Surrogate-model predictions

* 2H-MoS2 (space group P63/mmc), Ti_Mo-Ni_i complex: surrogate HSE06 (remark: shallow levels aren't counted) CBM-referenced depth of ε(0/-1) 1.1 eV